Estimates, from a fitted model

Columns: ML-estimated band gap [electron-volts]; ML-estimated bulk modulus K [GPa]; ML-estimated volume per atom [Å³]
orthorhombic Ca2NdGaTe5 (calcium neodymium gallium telluride) (Cmc2_1, no. 36) 1.14, 36.3, 31.3
Sn0.06Pb0.94S (tin lead sulfide) 0.44, 52, 26.1
CsPbBr0.51Cl2.49 2.84, 18.9, 35.3
Cu0.9Co0.1Al5S8 2.57, 94, 17.98
Na0.3Li0.7CrO2 (sodium lithium chromium oxide) 3.10, 149, 9.17
V0.61Ta0.39O2 1.03, 204, 10.60
LiLu0.2Ga0.8S2 (lithium lutetium gallium sulfide) 3.67, 48.0, 20.1
cubic LiAg3TiTe4 (lithium silver titanium telluride) (P-43m, no. 215) 1.36, 28.0, 28.4